* tetragonal Mg2Sr2As2O (space group I4/mmm): ML-HSE06 refractive index 2.65